Properties predicted by machine learning for known or invented materials.

[ML-r²SCAN] Al3CrGa3RhAu8 in P4/mmm: ε_2^inter(0.5 eV) = 101
[ML-r²SCAN] Ca10Y3Ag3Ir4Pt2 in Pm: Poisson's coefficient ν = 0.318
[ML-r²SCAN] MoZn2Si in Pmmm: reflectance (λ = 650 nm) = 45.5 %
[ML-r²SCAN] LaMg2As2 in P-3m1: ε′(633 nm) = 6.7
[ML-r2SCAN+rVV10] ordered Ti0.5Zr0.5S2 in P2/m: V/N = 20.9 Å3/atom
[ML-r²SCAN] CsRuInH6(11-20) surface in P312: predicted surface electronic gap = 1.64 eV
[ML-r2SCAN+rVV10] Ga3Al2P3S3 in Pmm2, at 300 K: heat-capacity-weighted relative anharmonic linewidth (% of phonon frequency) = 0.62
[ML-r2SCAN+U] KBaMo10IrO24F12 in P-1: energy separation to the next conduction band of the same spin = 0.03 eV
[ML-r²SCAN] Hf2Zr9Sc4P4Pd16 in P4/mmm: longitudinal sound velocity = 4.87 km s⁻¹
[ML-r²SCAN] ordered Mg0.5Zn1.5MnV in P4/mmm: ε_2^inter(3 eV) = 17.4
[ML-r2SCAN+U+rVV10] Bi2CoGeO6 in P-1: J_s = 0.001 T
[ML-DD-r2SCANH with spin-orbit coupling] ordered Mg0.4Zn0.6S in C2: excess of the smallest direct bandgap over the fundamental bandgap at the DD-r2SCANH level = 0.000 eV
[ML-r²SCAN] ReFe5B3 in C222: magnitude of the spin polarisation P at the Fermi energy = 27.4 %
[ML-r2SCAN+rVV10 and r2SCAN] SrSc2S4 in I-42d: maximum longitudinal piezoelectric voltage coefficient g_33* = 45 mV m/N
[ML-r2SCAN+U] Mn2Sn2O7 in Fd-3m: Debye temp. (from avg. phonon frequency) = 673 K
[ML-r²SCAN] ScGa2F9 in P6_3/m: highest LO frequency of the IR-active modes = 684 cm-1